Estimates, from a fitted model

# ML-estimated formation enthalpy per atom [eV/atom]; ML-estimated thermal conductivity [W/m·K]
PdCo₅ (P6/mmm) | -0.02, 88
SrBr₂(H₂O)₂ | -1.55, 1.21
SrH₂Sb₂O₇ | -1.84, 2.30
BeP₂ | -0.44, 37.9
NdSI | -2.11, 1.06
CdAg₂SeI₂ | -0.44, 0.230
PrZn₁₁ | -0.24, 29.4
Cr₃F₈ | -2.91, 3.63